Surrogate-model predictions

compound & space group & case & functional & remark & result \\
\hline
4H-SiC & P63mc & Si on C's site next to interstitial Cr & estimated HSE06 & shallow levels aren't counted & transition level above valence band (+2/+1) 1.41 eV \\
polar orthorhombic HfO2 & Pca21 & Al on Hf's site next to interstitial Cu & ML-predicted HSE06 & shallow levels aren't counted & transition level above valence band (+3/+2) 0.43 eV \\
wurtzite GaN & - & Si_Ga-V_N complex & estimated HSE06 & shallow levels aren't counted & transition level for +4/+2 relative to the VBM 0.1 eV \\
α-Al2O3 & - & nearest-neighbour configuration of the Y_Al substitutional defect and substitutional Sn on the Al site & ML-HSE06 & shallow levels aren't counted & energy of the -2/-3 transition above the valence band top 8.1 eV \\
monoclinic ZrO2 & P21/c & nearest-neighbour pair of P substituting for O and the H_i defect & ML-predicted HSE06 & shallow levels aren't counted & ε(+4/+2) − E_V 2.18 eV \\
HfZrO4 & Pc & Lu replacing a Hf atom paired with substitutional Si on the Hf sublattice, an ordered alloy & ML-HSE06 & shallow levels aren't counted & transition level above valence band (-1/-3) 5.13 eV \\
wurtzite AlN & - & C at an interstitial site as a nearest neighbour of the V_N defect & ML-predicted HSE06 & shallow levels aren't counted & transition level above valence band (0/-1) 3.31 eV \\